Machine-learning estimates, not calculations

## monoclinic HfO2, nearest-neighbour configuration of substitutional Fe on the Hf site and Mg occupying one Hf site
ML-predicted HSE06 results
binding energy when E_F lies at the conduction band's bottom: -0.73 eV